Calculated results with some random noise added

crystal & symmetry & system & method & remark & result \\
\hline
fluorite-type CaF2 & - & zinc interstitial migration, charge state +2 & approximate r2SCAN meta-GGA & - & migration barrier (in all three dimensions) 1.84 eV \\
InGaAs2 & P-4m2 & K migration by the interstitial mechanism, ordered zinc-blende, charge +1 & approximate r2SCAN meta-GGA & - & migration barrier (in all three dimensions) 0.87 eV \\
bulk 2H-WSe2 & - & vanadium interstitial migration, charge state +2, unpaired electrons: 3 & approximate HSE06 hybrid DFT & r2SCAN's barrier changed by -0.15 eV from the smaller supercell to the larger, so it may not be converged in the cell's size; In r2SCAN, at the lowest form or the saddle, the supercell's whole layers have slid past each other by 0.3 Å, which one atom in a real crystal can't cause, so the real barrier may differ & migration barrier (within the (0 0 1) plane) 1.63 eV \\
Au & - & boron interstitial migration & approximate r2SCAN meta-GGA & - & migration barrier (in all three dimensions) 0.39 eV \\
rutile SnO2 & - & lanthanum–vacancy pair moving on the tin sublattice, charge state -5 & approximate r2SCAN meta-GGA & The guest and the vacancy have formal charges of one sign, so they may repel, and be kept together only by the definition & migration barrier (along [0 0 1]) 3.44 eV \\
zincblende BN & - & gallium interstitial migration, charge state +1 & approximate HSE06 hybrid DFT & - & migration barrier (in all three dimensions) 5.29 eV \\
LiTaO3 & R3c & vanadium migration by the interstitial mechanism, rhombohedral, charge +5 & approximate r2SCAN meta-GGA & The lowest form's or the saddle's largest moves, in the smaller cell and then in HSE06, add up to over 0.8 Å, so HSE06's value is less sure & migration barrier (in all three dimensions) 3.41 eV \\
TiC & Fm-3m & He migration by the interstitial mechanism, rock-salt & approximate r2SCAN meta-GGA & - & migration barrier (in all three dimensions) 0.37 eV \\
In2O3 & Ia-3 & Mo migration by the interstitial mechanism, bixbyite, charge +6 & approximate r2SCAN meta-GGA & r2SCAN's barrier changed by -0.56 eV from the smaller supercell to the larger, so it may not be converged in the cell's size; In r2SCAN another form that isn't compact lies up to 0.7 eV below the one that the barrier counts from; The lowest form's or the saddle's largest moves, in the smaller cell and then in HSE06, add up to over 0.8 Å, so HSE06's value is less sure & migration barrier (in all three dimensions) 2.23 eV \\
bixbyite Sc2O3 & - & zirconium interstitial migration, charge state +4 & approximate r2SCAN meta-GGA & - & migration barrier (in all three dimensions) 2.95 eV \\
tetragonal SnO & - & platinum interstitial migration, charge state 0 & approximate r2SCAN meta-GGA & - & migration barrier (within the (0 0 1) plane) 0.27 eV \\
Ru & P63/mmc & W migration by the vacancy mechanism, hcp, on Ru's site, paired with a vacancy of Ru & approximate r2SCAN meta-GGA & - & migration barrier (in all three dimensions) 2.38 eV \\
orthorhombic YF3 & - & iron interstitial migration, charge state 0, unpaired electrons: 2 & approximate r2SCAN meta-GGA & The lowest form's or the saddle's largest moves, in the smaller cell and then in HSE06, add up to over 0.8 Å, so HSE06's value is less sure & migration barrier (along [0 1 0]) 0.46 eV \\
Cd1 Te1 & - & arsenic–vacancy pair moving on the tellurium sublattice, charge state +1 & approximate HSE06 hybrid DFT & - & migration barrier (in all three dimensions) 1.92 eV \\
SiC & F-43m & Bi migration by the vacancy mechanism, 3C, on Si's site, paired with a vacancy of Si, charge -1, unpaired electrons: 2 & approximate HSE06 hybrid DFT & The final single points moved r2SCAN's barrier by +0.19 eV, so it depends on the k-points, or on which electronic state a run finds; At the lowest form or the saddle a carrier is only weakly bound, and spreads over much of the supercell; In HSE06 the form with 0 unpaired electrons is 0.09 eV lower, and its own barrier is 4.93 eV & migration barrier (in all three dimensions) 4.76 eV \\
wurtzite BeO & - & ruthenium interstitial migration, charge state +1, unpaired electrons: 1 & approximate HSE06 hybrid DFT & - & migration barrier (within the (0 0 1) plane) 1.21 eV \\